Machine-learning estimates, not calculations

With ML-HSE06, we obtain for substitutional Mo on the Ga sublattice paired with S replacing an O atom in β-Ga2O3 (remark: shallow levels aren't counted) a ε(+5/+3) referenced to the valence band edge of 0.88 eV.
Calculations on substitutional Br on the C sublattice diffusing with a C vacancy in TiC in Fm-3m (rock-salt) with ML-estimated r2SCAN yield a rate-limiting migration barrier of 4.04 eV.
Calculations on the nearest-neighbour configuration of one Ge atom in place of a host Si atom and the Cu interstitial in α-quartz SiO2 in P3221 with surrogate HSE06 yield a binding energy for E_F pinned at mid-gap of 0.1 eV.
With surrogate r2SCAN, we obtain for the +3 state of Al in interstitial configuration in bulk 2H-MoS2 a diffusion barrier of 1.23 eV.
With ML-estimated HSE06, we obtain for a nearest-neighbor pair of a V_N vacancy and Y in place of one Ga atom in alpha-GaN (remark: shallow levels aren't counted) a location of ε(+2/+1) above the valence band edge of 0.49 eV.
Calculations on Br on interstitial sites carrying total charge +1 in YOF (rhombohedral) with ML-r2SCAN yield a migration barrier of 1.23 eV.
With estimated HSE06, we obtain for a nearest-neighbor pair of a V_Sc vacancy and substitutional C on the O sublattice in cubic Sc2O3 a E_B (neutral) of 8.1 eV.
Calculations on interstitial H in the first coordination shell of an extra Mn atom between lattice sites in diamond-cubic Ge with surrogate HSE06 (remark: shallow levels aren't counted) yield a +1/0 thermodynamic level (from VBM) of 0.28 eV.
With ML-HSE06, we obtain for the nearest-neighbour configuration of the F interstitial and interstitial N in cubic diamond (C) a binding energy of the pair in charge state 0 of 2.8 eV.
Calculations on the In_Hf substitutional defect paired with substitutional Sr on the Hf site at nearest-neighbour distance in ferroelectric orthorhombic HfO2 with ML-estimated HSE06 (remark: shallow levels aren't counted) yield a ε(-1/-3) referenced to the valence band edge of 1.54 eV.
With estimated HSE06, we obtain for Sc on Si's site next to interstitial Cr in 4H-SiC an equilibrium binding energy at mid-gap of 1.11 eV.
With surrogate r2SCAN, we obtain for Sc(Si) diffusing via V(Si) in NiSi2 in Fm-3m (fluorite-type) a migration energy of 1.84 eV.